Estimates, from a fitted model

For each compound: ML-estimated thermal conductivity λ [W/(cm K)]; ML-estimated highest phonon frequency [cm⁻¹]; ML-estimated temperature of fusion [K]; ML-estimated Debye temperature [kelvins]
Mg2ZrGe2 0.161, 300, 1572, 370
AgHgHoS3 0.0065, 310, 1230, 187
Sc0.4Lu1.6Si2O7 0.0500, 1100, 2112, 516
Mn0.75Cu0.25Cl2 0.0199, 340, 817, 203
hexagonal As7Na12Tb2 (space group #174) 0.0132, 230, 1249, 275
BiAgCl2O 0.00470, 540, 804, 176
KY(MoO4)2 0.0306, 930, 1405, 321
TlIn0.9Al0.1Te2 0.00394, 240, 994, 137
CuRh1.7Pt0.3Se4 0.0174, 270, 1222, 208
rhombohedral Se3AsCu (space group #148) 0.0148, 280, 675, 196
Ca2.88Mn0.03Al2Fe0.09Si2.82Ge0.18O12 0.062, 990, 1896, 799
Bi2Si2O7 0.0225, 1000, 1301, 362
LiGa2TlSe4 0.0092, 370, 973, 191
monoclinic Sb5AgS8 (space group #14) 0.0091, 330, 789, 197
orthorhombic SrCuGeO4 (space group #62) 0.0292, 820, 1621, 394
Nd2S7 0.0201, 460, 1343, 283
InSi2HO6 0.0476, 1900, 1461, 511
Mo4H23S16N5 0.0178, 2500, 532, 238
K6InSb3 0.0080, 200, 976, 164
Cd0.6Ag3.4 (space group Fm-3m) 2.53, 170, 1102, 211
Al0.14In0.86As 0.068, 340, 1202, 253
Be2Cu2SnSe4S 0.0236, 570, 1230, 292
Gd2.98Pb0.02Fe5O12 (space group Ia-3d) 0.0477, 730, 1877, 497
NaBe2Cl5 0.0160, 630, 577, 240
Nd2PtGe2 0.086, 220, 1774, 274
Ta2FeS6 0.074, 410, 1443, 248
Ho3Al5O12 0.093, 870, 2259, 638
V6Ni2Ru3S23 0.0437, 460, 1227, 367
NdHIr2SeS3 0.0208, 1000, 1378, 226
Sr0.03Ba3.97Zr3S10 (space group Fmmm) 0.0086, 410, 1754, 283
IrGeS4 0.144, 420, 1278, 291
HfSnO4 0.129, 780, 2413, 498